BaSn0.25Ti0.75O3/KNbO3 heterojunction, pseudomorphic on KTaO3(001); an ML model of a dielectric-dependent hybrid+SOC (remark: this method failed a lab check); conduction-band offset (KNbO3 minus BaSn0.25Ti0.75O3) -0.51 eV
PbSnO3/LaScO3 heterojunction, pseudomorphic on Ba0.5Ca0.5SnO3(001); an ML model of a dielectric-dependent hybrid+SOC (remark: this method failed a lab check); conduction-band offset (LaScO3 minus PbSnO3) 2.61 eV
β-(Al0.75In0.25)2O3/β-Al1.25In0.5Ga0.25O3 heterojunction, pseudomorphic on β-Al1.5Ga0.5O3(010); an ML model of a dielectric-dependent hybrid+SOC (remark: this method failed a lab check); conduction-band offset (β-Al1.25In0.5Ga0.25O3 minus β-Al1.5In0.5O3) -0.46 eV
Ba0.5Pb0.5Ti0.75Ge0.25O3/LaScO3 on KNbO3(001); an ML model of a dielectric-dependent hybrid+SOC (remark: this method failed a lab check); conduction-band offset (LaScO3 minus Ba0.5Pb0.5Ti0.75Ge0.25O3) 2.79 eV
β-AlGaO3/β-Al1.5In0.25Ga0.25O3 on β-Al1.25Ga0.75O3(010); an ML model of a dielectric-dependent hybrid+SOC (remark: this method failed a lab check); conduction-band offset (β-Al1.5In0.25Ga0.25O3 minus β-AlGaO3) -0.21 eV
Sr0.5Pb0.5SnO3/NaSbO3 heterojunction, pseudomorphic on PbSnO3(001); an ML model of a dielectric-dependent hybrid+SOC (remark: this method failed a lab check); conduction-band offset (NaSbO3 minus Sr0.5Pb0.5SnO3) -1.65 eV
β-AlGaO3/β-AlIn0.25Ga0.75O3 heterojunction, pseudomorphic on β-AlIn0.25Ga0.75O3(010); an ML model of a dielectric-dependent hybrid+SOC (remark: this method failed a lab check); conduction-band offset (β-AlIn0.25Ga0.75O3 minus β-AlGaO3) -0.50 eV
NaNbO3/K0.5Na0.5NbO3 heterojunction, pseudomorphic on SrTiO3(001); an ML model of a dielectric-dependent hybrid+SOC (remark: this method failed a lab check); conduction-band offset (K0.5Na0.5NbO3 minus NaNbO3) -0.24 eV
SrZr0.5Hf0.5O3/SrSnO3 heterojunction, pseudomorphic on BiGaO3(001); an ML model of a dielectric-dependent hybrid+SOC (remark: this method failed a lab check); conduction-band offset (SrSnO3 minus SrZr0.5Hf0.5O3) -1.72 eV
PbTiO3/K0.5Na0.5TaO3 heterojunction, pseudomorphic on LSAT(001); an ML model of a dielectric-dependent hybrid+SOC (remark: this method failed a lab check); conduction-band offset (K0.5Na0.5TaO3 minus PbTiO3) 0.28 eV
K0.5Ag0.5TaO3/KNbO3 on BaTiO3(001); an ML model of a dielectric-dependent hybrid+SOC (remark: this method failed a lab check); conduction-band offset (KNbO3 minus K0.5Ag0.5TaO3) -0.75 eV
SrZr0.5Ti0.5O3/BiInO3 on NdScO3(001); an ML model of a dielectric-dependent hybrid+SOC (remark: this method failed a lab check); conduction-band offset (BiInO3 minus SrZr0.5Ti0.5O3) -0.08 eV
β-AlIn0.5Ga0.5O3/β-Al1.5In0.25Ga0.25O3 heterojunction, pseudomorphic on β-Ga2O3(001); an ML model of a dielectric-dependent hybrid+SOC (remark: this method failed a lab check); conduction-band offset (β-Al1.5In0.25Ga0.25O3 minus β-AlIn0.5Ga0.5O3) 0.75 eV
SrZr0.25Hf0.75O3/BaTiO3 heterojunction, pseudomorphic on SrTiO3(001); an ML model of a dielectric-dependent hybrid+SOC (remark: this method failed a lab check); conduction-band offset (BaTiO3 minus SrZr0.25Hf0.75O3) -2.22 eV
La0.5Bi0.5Al0.25Sc0.75O3/LaAlO3 on LSAT(001); an ML model of a dielectric-dependent hybrid+SOC (remark: this method failed a lab check); conduction-band offset (LaAlO3 minus La0.5Bi0.5Al0.25Sc0.75O3) 0.93 eV
La0.5Y0.5ScO3/Ba0.5Pb0.5SnO3 on BaSnO3(001); an ML model of a dielectric-dependent hybrid+SOC (remark: this method failed a lab check); conduction-band offset (Ba0.5Pb0.5SnO3 minus La0.5Y0.5ScO3) -3.11 eV
CaGeO3/SrHf0.25Sn0.75O3 heterojunction, pseudomorphic on AgNbO3(001); an ML model of a dielectric-dependent hybrid+SOC (remark: this method failed a lab check); conduction-band offset (SrHf0.25Sn0.75O3 minus CaGeO3) 1.45 eV
BiAl0.25Y0.75O3/SrSnO3 on BaSn0.25Ti0.75O3(001); an ML model of a dielectric-dependent hybrid+SOC (remark: this method failed a lab check); conduction-band offset (SrSnO3 minus BiAl0.25Y0.75O3) -0.88 eV
β-(Al0.625Ga0.375)2O3/β-Al1.25In0.25Ga0.5O3 heterojunction, pseudomorphic on β-Al0.5Ga1.5O3(−201); an ML model of a dielectric-dependent hybrid+SOC (remark: this method failed a lab check); conduction-band offset (β-Al1.25In0.25Ga0.5O3 minus β-Al1.25Ga0.75O3) -0.29 eV
β-Al0.75In0.5Ga0.75O3/β-(Al0.75In0.25)2O3 heterojunction, pseudomorphic on β-Al0.75In0.5Ga0.75O3(−201); an ML model of a dielectric-dependent hybrid+SOC (remark: this method failed a lab check); conduction-band offset (β-Al1.5In0.5O3 minus β-Al0.75In0.5Ga0.75O3) 0.73 eV
β-ScGaO3/β-(Al0.75Ga0.25)2O3 heterojunction, pseudomorphic on β-Ga2O3(010); an ML model of a dielectric-dependent hybrid+SOC (remark: this method failed a lab check); conduction-band offset (β-Al1.5Ga0.5O3 minus β-ScGaO3) 0.33 eV
β-Al1.25In0.25Ga0.5O3/β-Al0.5Ga1.5O3 on β-Al0.25In0.25Ga1.5O3(−201); an ML model of a dielectric-dependent hybrid+SOC (remark: this method failed a lab check); conduction-band offset (β-Al0.5Ga1.5O3 minus β-Al1.25In0.25Ga0.5O3) -0.46 eV
AgNbO3/BiScO3 on PbTiO3(001); an ML model of a dielectric-dependent hybrid+SOC (remark: this method failed a lab check); conduction-band offset (BiScO3 minus AgNbO3) 1.38 eV
SrZr0.5Sn0.5O3/SrSnO3 heterojunction, pseudomorphic on KTaO3(001); an ML model of a dielectric-dependent hybrid+SOC (remark: this method failed a lab check); conduction-band offset (SrSnO3 minus SrZr0.5Sn0.5O3) -2.40 eV
La0.5Y0.5Ga0.5Lu0.5O3/SrTiO3 on SrTiO3(001); an ML model of a dielectric-dependent hybrid+SOC (remark: this method failed a lab check); conduction-band offset (SrTiO3 minus La0.5Y0.5Ga0.5Lu0.5O3) -3.19 eV
β-Ga2O3/β-Al0.75In0.5Ga0.75O3 heterojunction, pseudomorphic on β-Al0.25Ga1.75O3(−201); an ML model of a dielectric-dependent hybrid+SOC (remark: this method failed a lab check); conduction-band offset (β-Al0.75In0.5Ga0.75O3 minus β-Ga2O3) 0.18 eV
Y0.5Bi0.5Sc0.5In0.5O3/LaAl0.75In0.25O3 heterojunction, pseudomorphic on KTa0.5Nb0.5O3(001); an ML model of a dielectric-dependent hybrid+SOC (remark: this method failed a lab check); conduction-band offset (LaAl0.75In0.25O3 minus Y0.5Bi0.5Sc0.5In0.5O3) 0.99 eV
β-Al0.75In0.25GaO3/β-AlGaO3 heterojunction, pseudomorphic on β-Al0.25Ga1.75O3(010); an ML model of a dielectric-dependent hybrid+SOC (remark: this method failed a lab check); conduction-band offset (β-AlGaO3 minus β-Al0.75In0.25GaO3) 0.60 eV
AgTa0.75Sb0.25O3/LaAl0.25Sc0.75O3 heterojunction, pseudomorphic on AgTa0.75Nb0.25O3(001); an ML model of a dielectric-dependent hybrid+SOC (remark: this method failed a lab check); conduction-band offset (LaAl0.25Sc0.75O3 minus AgTa0.75Sb0.25O3) 2.50 eV
PbZr0.75Sn0.25O3/KNbO3 heterojunction, pseudomorphic on SrTiO3(001); an ML model of a dielectric-dependent hybrid+SOC (remark: this method failed a lab check); conduction-band offset (KNbO3 minus PbZr0.75Sn0.25O3) -1.08 eV
NaTaO3/LaGaO3 on AgNbO3(001); an ML model of a dielectric-dependent hybrid+SOC (remark: this method failed a lab check); conduction-band offset (LaGaO3 minus NaTaO3) 1.53 eV
La0.5Bi0.5InO3/SrSnO3 heterojunction, pseudomorphic on PbTiO3(001); an ML model of a dielectric-dependent hybrid+SOC (remark: this method failed a lab check); conduction-band offset (SrSnO3 minus La0.5Bi0.5InO3) -0.98 eV